Machine-learning estimates, not calculations

[ML-DFT-r2SCAN] zinc blende ZnTe [F-43m, no. 216], diffusion of the As_{Te}-V_{Te} complex, triply positive: migration barrier = 1.31 eV
[estimated DFT-r2SCAN] rock salt MgO [Fm-3m, no. 225], diffusion of the Ag_{Mg}-V_{Mg} complex, doubly negative: migration barrier = 2.15 eV